Surrogate-model predictions

With surrogate HSE06, we obtain for interstitial F next to interstitial N in rutile SnO2 (space group P42/mnm) a binding energy of the complex for neutral pair from neutral constituents (positive means attraction) of 2.02 eV. Calculations on gallium diffusing interstitially in zircon-type hafnium orthosilicate (q=-1) with ML-estimated HSE06 yield a migration barrier of 0.52 eV. With surrogate HSE06, we obtain for cadmium substituting for zirconium complexed with magnesium substituting for zirconium in tetragonal zirconium orthosilicate (space group I4$_1$/amd) (remark: shallow levels aren't counted) a (+/0) CTL above the VBM of 0.26 eV. Calculations on silver at a substitutional site complexed with vanadium at an interstitial site in diamond cubic silicon with surrogate HSE06 (remark: shallow levels aren't counted) yield a (2+/+) CTL below the CBM of 1.01 eV. With ML-predicted HSE06, we obtain for manganese at an interstitial site complexed with nitrogen at an interstitial site in tetragonal germania (remark: shallow levels aren't counted) a (2+/+) CTL above the VBM of 2.08 eV. Calculations on Si on Al's site next to interstitial Li in alpha-Al2O3 (space group R-3c) with surrogate HSE06 yield a binding energy of the complex for Si$_{Al}^{+}$ + Li$_{i}^{+}$ -> (Si$_{Al}$–Li$_{i}$)$^{2+}$ (positive means attraction) of -0.36 eV. With ML-estimated HSE06, we obtain for germanium substituting for gallium complexed with cobalt at an interstitial site in hexagonal gallium(III) nitride (remark: shallow levels aren't counted) a (3+/2+) CTL above the VBM of 0.75 eV. With ML-HSE06, we obtain for interstitial Co next to interstitial Li in zinc-blende AlAs (space group F-43m) a binding energy of the complex for Co$_{i}^{0}$ + Li$_{i}^{+}$ -> (Co$_{i}$–Li$_{i}$)$^{+}$ (positive means attraction) of 0.13 eV. Calculations on germanium substituting for tungsten complexed with indium substituting for tungsten in 2H-tungsten disulphide (space group P6$_3$/mmc) with ML-HSE06 (remark: shallow levels aren't counted) yield a (−/2−) CTL above the VBM of 0.5 eV. Calculations on Na on B's site next to interstitial Ni in BN (space group F-43m) with ML-estimated HSE06 (remark: shallow levels aren't counted) yield a (2+/+) CTL above the VBM of 0.14 eV. With ML-HSE06, we obtain for La on Ti's site next to W on Ti's site in anatase TiO2 (space group I41/amd) (remark: shallow levels aren't counted) a (+/0) CTL above the VBM of 3.3 eV. With ML-HSE06, we obtain for palladium substituting for silicon complexed with lithium at an interstitial site in 4H-silicon carbide a binding energy of the complex for n-type limit, E$_F$ = E$_c$ (positive means attraction) of 1.6 eV.